Machine-learning estimates for real and hypothetical materials

Calculations on Sb(0001)/V-terminated 211 MAX-type V2AlC(0001) with ML-r2SCAN+rVV10 (remark: this method failed a lab check) yield a work of separation of 2.06 J/m².

With ML-r2SCAN+rVV10, we obtain for Pd(111) on HfGeO4(001) (scheelite structure) (remark: this method failed a lab check) a work of separation of 1.07 J/m².

With ML-r2SCAN+rVV10, we obtain for Ni(001) on Ta-ended Ta2B(001) (CuAl2 structure) (remark: this method failed a lab check) a work of separation of 5.60 J/m².

Calculations on Na(110)/ζ-Fe2N-type W2C(101) with ML-r2SCAN+rVV10 (remark: this method failed a lab check) yield a work of separation of 1.52 J/m².

With ML-r2SCAN+rVV10, we obtain for Ir(001)/β-YF3-type YF3(010) (remark: this method failed a lab check) a work of separation of 0.48 J/m².

Calculations on Zn(0001)/Mo-terminated cubic perovskite-type SrMoO3(001) with ML-r2SCAN+rVV10 (remark: this method failed a lab check) yield a work of separation of 1.16 J/m².

Calculations on V(110)/olivine-type BeAl2O4(100) with ML-r2SCAN+rVV10 (remark: this method failed a lab check) yield a work of separation of 2.24 J/m².

Calculations on In(101)/pseudobrookite-type Ta3N5(110) with ML-r2SCAN+rVV10 (remark: this method failed a lab check) yield a work of separation of 0.85 J/m².

With ML-r2SCAN+rVV10, we obtain for Sn(100)/rutile-type MgF2(101) (remark: this method failed a lab check) a work of separation of 0.32 J/m².

Calculations on Ca(111)/FeSi-type RhSi(110) with ML-r2SCAN+rVV10 (remark: this method failed a lab check) yield a work of separation of 2.48 J/m².

With ML-r2SCAN+rVV10, we obtain for Cu(001)/C49-type HfSi2(101) (remark: this method failed a lab check) a work of separation of 3.06 J/m².

With ML-r2SCAN+rVV10, we obtain for Na(110)/wurtzite-type ZnO(11−20) (remark: this method failed a lab check) a work of separation of 1.00 J/m².

With ML-r2SCAN+rVV10, we obtain for Cu(001) on B-ended AlB2(0001) (aluminium diboride structure) (remark: this method failed a lab check) a work of separation of 3.43 J/m².

With ML-r2SCAN+rVV10, we obtain for Pb(001)/scheelite-type SrMoO4(112) (remark: this method failed a lab check) a work of separation of 0.36 J/m².

With ML-r2SCAN+rVV10, we obtain for Pd(001) on Si-ended Ti3SiC2(0001) (312 MAX structure) (remark: this method failed a lab check) a work of separation of 4.73 J/m².

With ML-r2SCAN+rVV10, we obtain for Nb(110)/olivine-type Mg2SiO4(100) (remark: this method failed a lab check) a work of separation of 1.19 J/m².